Q: What does ML-DFT (r2SCAN) give for a neutral vacant ruthenium site (Va_Ru) in PaRu2In (Fm-3m, #225) (under ruthenium-rich conditions)?
A: The defect formation energy is 0.24 eV.

Task: estimate the ML-DFT (r2SCAN) result for a neutral vacant nitrogen site (Va_N) in Ca5Ge2N6 (C2/m, #12) (under nitrogen-rich conditions).
Answer: defect formation energy 2.01 eV